compound; method; remark; result
KNbO3/SrHf0.25Sn0.75O3 on LaScO3(001); an ML model of a dielectric-dependent hybrid with spin–orbit coupling; this method failed a lab check; Ev(KNbO3) - Ev(SrHf0.25Sn0.75O3) 0.8 eV
PbTiO3/Sr0.5Pb0.5SnO3 on K0.5Ag0.5Ta0.25Nb0.75O3(001); an ML model of a dielectric-dependent hybrid with spin–orbit coupling; this method failed a lab check; Ev(PbTiO3) - Ev(Sr0.5Pb0.5SnO3) 0.6 eV
SrZrO3/PbZr0.25Ge0.75O3 heterostructure, pseudomorphic on KTaO3(001); an ML model of a dielectric-dependent hybrid with spin–orbit coupling; this method failed a lab check; Ev(SrZrO3) - Ev(PbZr0.25Ge0.75O3) -1.2 eV
PbSn0.75Ti0.25O3/K0.5Na0.5SbO3 heterostructure, pseudomorphic on SrHf0.25Ti0.75O3(001); an ML model of a dielectric-dependent hybrid with spin–orbit coupling; this method failed a lab check; Ev(PbSn0.75Ti0.25O3) - Ev(K0.5Na0.5SbO3) 1.2 eV
β-(Al0.375Ga0.625)2O3/β-(Al0.75Ga0.25)2O3 heterostructure, pseudomorphic on β-Al0.5Ga1.5O3(010); an ML model of a dielectric-dependent hybrid with spin–orbit coupling; this method failed a lab check; Ev(β-Al0.75Ga1.25O3) - Ev(β-Al1.5Ga0.5O3) 0.2 eV
β-(Al0.25Ga0.75)2O3/β-Al0.25In0.25Ga1.5O3 heterostructure, pseudomorphic on β-AlLuO3(010); an ML model of a dielectric-dependent hybrid with spin–orbit coupling; this method failed a lab check; Ev(β-Al0.5Ga1.5O3) - Ev(β-Al0.25In0.25Ga1.5O3) 0.0 eV
LaGa0.5Lu0.5O3/KTa0.75Nb0.25O3 heterostructure, pseudomorphic on BaHf0.25Ti0.75O3(001); an ML model of a dielectric-dependent hybrid with spin–orbit coupling; this method failed a lab check; Ev(LaGa0.5Lu0.5O3) - Ev(KTa0.75Nb0.25O3) 0.2 eV
β-Al1.25Ga0.75O3/β-Ga2O3 on β-Al0.25Ga1.75O3(001); an ML model of a dielectric-dependent hybrid with spin–orbit coupling; this method failed a lab check; Ev(β-Al1.25Ga0.75O3) - Ev(β-Ga2O3) -0.2 eV
BaTiO3/Y0.5Bi0.5ScO3 heterostructure, pseudomorphic on BaHf0.75Ti0.25O3(001); an ML model of a dielectric-dependent hybrid with spin–orbit coupling; this method failed a lab check; Ev(BaTiO3) - Ev(Y0.5Bi0.5ScO3) -0.4 eV
β-Al1.5In0.5O3/β-AlGaO3 on β-AlIn0.25Ga0.75O3(001); an ML model of a dielectric-dependent hybrid with spin–orbit coupling; this method failed a lab check; Ev(β-Al1.5In0.5O3) - Ev(β-AlGaO3) -0.1 eV
NaSbO3/PbTi0.75Ge0.25O3 on BiAlO3(001); an ML model of a dielectric-dependent hybrid with spin–orbit coupling; this method failed a lab check; Ev(NaSbO3) - Ev(PbTi0.75Ge0.25O3) -2.2 eV
β-(In0.25Ga0.75)2O3/β-(In0.125Ga0.875)2O3 heterostructure, pseudomorphic on β-Ga2O3(010); an ML model of a dielectric-dependent hybrid with spin–orbit coupling; this method failed a lab check; Ev(β-In0.5Ga1.5O3) - Ev(β-In0.25Ga1.75O3) 0.1 eV
PbTiO3/Y0.5Bi0.5ScO3 on LaAl0.75Ga0.25O3(001); an ML model of a dielectric-dependent hybrid with spin–orbit coupling; this method failed a lab check; Ev(PbTiO3) - Ev(Y0.5Bi0.5ScO3) 0.1 eV
β-AlGaO3/β-AlIn0.25Ga0.75O3 heterostructure, pseudomorphic on β-Ga2O3(010); an ML model of a dielectric-dependent hybrid with spin–orbit coupling; this method failed a lab check; Ev(β-AlGaO3) - Ev(β-AlIn0.25Ga0.75O3) 0.1 eV
β-Al0.25In0.5Ga1.25O3/β-AlIn0.25Ga0.75O3 heterostructure, pseudomorphic on β-Al1.25Ga0.75O3(001); an ML model of a dielectric-dependent hybrid with spin–orbit coupling; this method failed a lab check; Ev(β-Al0.25In0.5Ga1.25O3) - Ev(β-AlIn0.25Ga0.75O3) 0.4 eV
β-(Al0.625Ga0.375)2O3/β-(Al0.75Ga0.25)2O3 heterostructure, pseudomorphic on β-AlGaO3(001); an ML model of a dielectric-dependent hybrid with spin–orbit coupling; this method failed a lab check; Ev(β-Al1.25Ga0.75O3) - Ev(β-Al1.5Ga0.5O3) 0.1 eV
PbSnO3/BaZr0.5Ti0.5O3 heterostructure, pseudomorphic on PbHfO3(001); an ML model of a dielectric-dependent hybrid with spin–orbit coupling; this method failed a lab check; Ev(PbSnO3) - Ev(BaZr0.5Ti0.5O3) 0.5 eV
LaAl0.5In0.5O3/AgTa0.25Nb0.75O3 on LaScO3(001); an ML model of a dielectric-dependent hybrid with spin–orbit coupling; this method failed a lab check; Ev(LaAl0.5In0.5O3) - Ev(AgTa0.25Nb0.75O3) -0.8 eV
β-(Al0.375Ga0.625)2O3/β-Al0.25In0.25Ga1.5O3 heterostructure, pseudomorphic on β-Al0.5Ga1.5O3(−201); an ML model of a dielectric-dependent hybrid with spin–orbit coupling; this method failed a lab check; Ev(β-Al0.75Ga1.25O3) - Ev(β-Al0.25In0.25Ga1.5O3) -0.3 eV
La0.5Y0.5Al0.5In0.5O3/La0.5Y0.5ScO3 heterostructure, pseudomorphic on NdGaO3(001); an ML model of a dielectric-dependent hybrid with spin–orbit coupling; this method failed a lab check; Ev(La0.5Y0.5Al0.5In0.5O3) - Ev(La0.5Y0.5ScO3) -0.3 eV
LaLuO3/KTaO3 heterostructure, pseudomorphic on SrTiO3(001); an ML model of a dielectric-dependent hybrid with spin–orbit coupling; this method failed a lab check; Ev(LaLuO3) - Ev(KTaO3) 0.7 eV
β-Al0.75In0.5Ga0.75O3/β-Al0.25In0.5Ga1.25O3 heterostructure, pseudomorphic on β-Ga2O3(010); an ML model of a dielectric-dependent hybrid with spin–orbit coupling; this method failed a lab check; Ev(β-Al0.75In0.5Ga0.75O3) - Ev(β-Al0.25In0.5Ga1.25O3) -0.1 eV
LaAl0.25Sc0.75O3/KNb0.5Sb0.5O3 on PbZrO3(001); an ML model of a dielectric-dependent hybrid with spin–orbit coupling; this method failed a lab check; Ev(LaAl0.25Sc0.75O3) - Ev(KNb0.5Sb0.5O3) 0.1 eV
SrHfO3/LaScO3 heterostructure, pseudomorphic on K0.5Na0.5NbO3(001); an ML model of a dielectric-dependent hybrid with spin–orbit coupling; this method failed a lab check; Ev(SrHfO3) - Ev(LaScO3) -0.6 eV